ML estimates (not first-principles results)

Formula & Symmetry & Case & Functional & Result \\
\hline
AlO(NO3) & Pnma & - & ML-DFT-HSE06 & electronic dielectric constant 2.52 \\
HfTiPdO6 & P4/m & (211) surface & ML-DFT-r2SCAN & ionization energy 6.69 eV \\